Estimated by a model fitted to DFT

1. rutile SnO2, Cd_Sn with a neighbouring V_Sn, q = -6: surrogate HSE06 long-range migration barrier 2.06 eV
2. zinc-blende InP, -1 state of mobile interstitial N: ML-r2SCAN diffusion barrier 1.56 eV
3. Cu2O (space group Pn-3m), interstitial Cr diffusion, cuprite, charge +3: ML-r2SCAN diffusion barrier 0.77 eV
4. Y3Al5O12 (space group Ia-3d), Sb interstitial in the +5 charge state, garnet: estimated HSE06 migration energy 2.09 eV
5. ZnSe (space group F-43m), interstitial C atom [-2], zinc-blende: ML-predicted r2SCAN long-range migration barrier 1.01 eV
6. monoclinic HfO2, Fe on interstitial sites, q = +4: ML-HSE06 migration energy 3.07 eV
7. wurtzite ZnO, Al interstitial in charge state +1: ML-predicted r2SCAN activation energy for migration 1.14 eV
8. fluorite CaF2, N substituting F and migrating via a F vacancy carrying total charge +1: estimated HSE06 migration barrier 1.35 eV
9. C (space group Fd-3m), Bi(C) diffusing via V(C) in charge state -2, diamond-cubic: ML-estimated r2SCAN migration barrier 9.38 eV
10. ZnS, +2 state of Hf on interstitial sites, zinc-blende: estimated r2SCAN hopping barrier for long-range diffusion 1.33 eV
11. bixbyite Sc2O3, +5 state of Nb(i): ML-predicted HSE06 migration barrier 2.44 eV
12. orthorhombic NiSi, In_Ni–V_Ni complex: ML-predicted r2SCAN energy barrier for diffusion (excluding formation) 2.61 eV
13. LaAlO3 (space group R-3c), Hf interstitial carrying total charge +4, rhombohedral: surrogate HSE06 hopping barrier for long-range diffusion 2.84 eV
14. crystalline InGaZnO4, with Ga and Zn ordered in rows, Re atom at an interstitial site in charge state +4: ML-r2SCAN energy barrier for diffusion (excluding formation) 1.42 eV
15. 3C-SiC, vacancy-mediated Ta_C (V_C partner) [+2]: ML-estimated r2SCAN energy barrier for diffusion (excluding formation) 6.09 eV
16. Al2O3, W on interstitial sites [+3], θ-phase: surrogate r2SCAN rate-limiting migration barrier 1.58 eV